Hf3LaN4 (space group P-1) | ML-r²SCAN | energy of formation: -1.79 eV per atom
RuMg₃La₂ (space group P-4) | ML-r²SCAN | energy of formation: -0.18 eV per atom
KDy(C₂O₄)(SO₄)·H₂O (space group P2₁/c) | ML-r²SCAN+rVV10 | energy of formation: -1.92 eV per atom
Ba₆SiBi₂Se₃ (space group C2/m) | ML-r²SCAN+rVV10 | energy of formation: -1.61 eV per atom